A fitted model's guesses for known or invented materials (not first-principles results).

[ML-HSE06] Li₅Fe₄SiO₄(PO₄)₃ in P1, #1: estimated E_gap = 3.57 eV
[ML-r2SCAN] Li₈Y₃PoN₅ in I4₁md, #109: m_e* = 0.52 m_0
[ML-r2SCAN+rVV10] Cs₆La₁₇Ge₄As₁₃ in F4̄3m, #216: formation energy per atom = -1.26 eV per atom
[ML-r2SCAN with HSE06 band edges] RuO₂ contact to SiGe(001) (remark: this method failed a lab check): electron Schottky barrier = 0.70 eV
[ML-HSE06] antimony telluride (001) surface in C2/m, #12, from the bulk band edges: E_vac − E_VBM = 4.81 eV
[ML-r2SCAN] K₂MgZrSeS₃ in Cm, #8: electronic part of the relative permittivity at the r²SCAN level = 5.23
[ML-r2SCAN+rVV10 with HSE06 band edges] P63/mmc Re(0001) on Cmcm DyCl3(001) (remark: this method failed a lab check; 4f levels left out): electron Schottky barrier = 0.73 eV
[ML-r2SCAN+rVV10 with HSE06 band edges] RuB₂(001) (Pmmn) deposited on RbI(100) (Fm3̄m) (remark: this method failed a lab check): electron Schottky barrier = 1.24 eV